Estimated by a model fitted to DFT

Task: estimate the estimated DFT-HSE06 result for Ca on Hf's site next to interstitial Na in monoclinic HfO2 (P21/c) (remark: shallow levels aren't counted).
Answer: (+1/−1) CTL below the CBM 4.73 eV